These calculated values have been blurred a little, so none is exact

formula; symmetry; system; theory; remark; result
low quartz (SiO2); -; V_Si-Li_i complex; approximate HSE06; v_Si(-3) may not be converged; binding energy (positive if they attract) (v_Si(-3) + Li_i(+1) → v_Si–Li_i(-2)) 5.07 eV
monoclinic HfO2; P21/c; La on Hf's site next to Si on Hf's site; approximate HSE06; -; binding energy (positive if they attract) (Fermi level at mid-gap) 0.89 eV
Ga1 N1; -; Fe_Ga-O_N complex; approximate HSE06; -; binding energy (positive if they attract) (between neutral defects) 1.73 eV